Values estimated by a neural network for possibly hypothetical materials:

crystal & symmetry & case & theory & remark & result \\
\hline
PtPd3Ni8ZnBa8 & P4/mbm & (001)-oriented surface & ML-r2SCAN+rVV10 & - & work function 2.25 eV \\
melt-quenched amorphous TiO2/Al2O3-doped Nb2O5 (16.5 mol% TiO2 and 4.6 mol% Al2O3) & - & - & ML-r2SCAN with HSE06's shift & a learned potential made the glass; this method failed a lab check & estimated band gap energy by the Tauc method 4.16 eV \\
Ir2O(SO4)2 & P41212 & (001) surface, from the bulk band edges & ML-hybrid DFT (HSE06) & - & VBM depth below vacuum 7.33 eV \\
VNb2O5 & Cmcm & - & ML-r2SCAN+U & - & enthalpy of formation -2.68 eV atom⁻¹ \\
Pd5Mn & P6/mmm & - & ML-DFT (r2SCAN) & - & incompressibility 165 GPa \\
Si0.15625Ge0.71875Sn0.125/SiGe (93.75% Ge) (substrate: Ge0.9Sn0.1(001)) & - & - & ML-HSE06 with spin–orbit coupling & this method failed a lab check & valence band offset of Si0.15625Ge0.71875Sn0.125 with respect to Si0.0625Ge0.9375 -0.02 eV \\
MgO & F-43m & O migration by the vacancy mechanism, charge: -2, path: the easiest & ML-HSE06 on a learned potential's paths & - & migration barrier 1.82 eV \\
UAgSbS4 & Imma & - & ML-r2SCAN+rVV10 & - & conduction-band effective mass 7.0 m₀ \\
K2EuCl4 & Pbam & - & ML-r2SCAN+rVV10 & - & conduction-band effective mass 0.49 m₀ \\
AgBa5P3 & P63/mcm & migration of the Ba vacancy, ion charge: 3, path: the easiest & ML-r2SCAN+rVV10 on a learned potential's paths & - & migration barrier 0.67 eV \\
WMgAg2S4 & Pmn21 & vacant Mg site, in the growth environment that most promotes this defect & ML-r2SCAN with HSE06 band edges & further charges may be stable & E_form (EF at midgap) 0.59 eV \\
PdBi12O20 & I23 & - & ML-r2SCAN+U and HSE06 & - & static dielectric constant κ 47.2 \\
NbLi2O2N & P-31m & - & ML-hybrid DFT (HSE06) & - & electronic contribution to the dielectric constant 5.57 \\
melt-quenched amorphous In2O3-doped SiO2 (13 mol% In2O3) & - & - & ML-r2SCAN+rVV10 & a learned potential made the glass & formation energy per atom -2.67 eV atom⁻¹ \\
Np2RbCsTe6 & Fm-3m & - & ML-DFT (r2SCAN) & - & incompressibility 31.9 GPa \\
Al(111) deposited on valentinite-structured Sb2O3(100) & - & - & ML-r2SCAN+rVV10 & this method failed a lab check & ideal work of separation 0.30 J m⁻² \\